Machine-learning estimates, not calculations

compound & theory & remark & work of separation W_sep [J/m²] \\
\hline
Na(110)/TaSi2(10−11) stack & ML-estimated r2SCAN+rVV10 & this method has passed no lab check, and failed one on pairs that react & 1.27 \\
VIr3(110) on LaTaO4(100) & ML-estimated r2SCAN+rVV10 & this method failed a lab check: work of separation & 2.04 \\
Mo2C(010) on Ba3Nb2O8(0001) & ML-estimated r2SCAN+rVV10 & this method failed a lab check: work of separation & 0.94 \\
SiC2N4(100) on K2O(110) & ML-estimated r2SCAN+rVV10 & - & 1.06 \\
P6/mmm TiB2(10-11) on P63mc ZnO(0001)A & ML-estimated r2SCAN+rVV10 & this method failed a lab check: work of separation & 2.55 \\
Mg(10-10) on RbCaF3(100) & ML-estimated r2SCAN+rVV10 & this method failed a lab check: work of separation & 0.59 \\
Ru(10-11) on LaMg3(111) & ML-estimated r2SCAN+rVV10 & - & 3.6 \\
PtTe2(0001) on Zr5Te6(11-20) & ML-estimated r2SCAN+rVV10 & - & 0.89 \\